The following values are all machine-learning estimates of the named functional's results, rather than calculations or measurements. Some random noise has been added.

For the relaxed work of separation (cost per unit area of detaching the film, with the impurity on the more favourable face) for Cr(110) on anti-CdI2-type Ta2C(0001) with 3.3 atoms of B per square nanometre where the two meet (remark: this method has passed no lab check, and failed one on pairs that react), the surrogate r2SCAN+rVV10 value is about 5.3 J/m².
For a system consisting of the 1NN complex of the Co-on-Si substitution with one Li atom in place of a host Si atom in SiGe (F-43m) (remark: all defects neutral), the surrogate HSE06 pair binding energy is 0.47 eV.
With exchange and correlation described by surrogate HSE06, the neutral complex binding energy for a single Mo adatom in the first coordination shell of a single vanadium adatom in monolayer MoS2 is 2.9 eV.
Turning to the W(110)/YF3(001) (β-YF3 structure) junction incorporating 9.2 atoms of Mn per square nanometre (remark: this method failed a lab check: a work of adhesion's change between two substrates), the surrogate r2SCAN+rVV10 relaxed separation work (lower of the values for leaving the impurity on the film or on the substrate) amounts to 1.30 J/m2.
As for the Ag(001)-on-MgF2(110) (rutile structure) interface carrying an amount of H equivalent to 0.83 ML (remark: this method failed a lab check: a work of adhesion's change between two substrates), the work of separation after relaxation with surrogate r2SCAN+rVV10 comes out at 0.38 J/m2.
The predicted best-site segregation energy for the Ta_i defect at the boundary between Si(111) and a film of BaGe (relaxed from COD 2311050) (remark: an idealized interface), using surrogate r2SCAN, is -0.7 eV.
Surrogate HSE06 neutral complex binding energy for one Cu atom in an interstitial position in the first coordination shell of substitutional Ru on the Sr site in tetragonal SrTiO3: 2.37 eV.
We report the surrogate r2SCAN energy of segregation (dopant at the optimal interface site minus dopant in the semiconductor) for an extra Pd atom between lattice sites at the interface between TiPdGe and Si(001) (remark: an idealized interface) as -1.59 eV.
[surrogate HSE06] The defect-defect binding energy for P on the S sublattice with a single Mn interstitial as its nearest neighbour in bulk 2H-WS2 (remark: all defects neutral) is 2.1 eV.
Evaluating the relaxed film-substrate work of separation for CuAu(101) on rock salt-type TaN(110) with 1.3e15 P atoms per square centimetre between them (remark: not checked against measurements) with surrogate r2SCAN gives 1.21 J/m².
Next is Ir(111) on antifluorite-type Na2O(111) with 7.7e14 F atoms per square centimetre trapped beneath the film (remark: this method failed a lab check: a work of adhesion's change between two substrates), where surrogate r2SCAN+rVV10 puts the relaxed work of separation (cost per unit area of detaching the film, with the impurity on the more favourable face) at 1.13 J/m².
Next is a pair of adjacent defects in CdTe comprising interstitial W and a single F atom replacing Te, where surrogate HSE06 puts the pair binding energy (neutral charge states, negative if unbound) at 1.7 eV.
The surrogate HSE06 data give the binding energy of the added interstitial for one Ru atom in an interstitial position attached to a monovacancy with one Ga substituted in its first shell in Ge (remark: all defects neutral) as 4.0 eV.
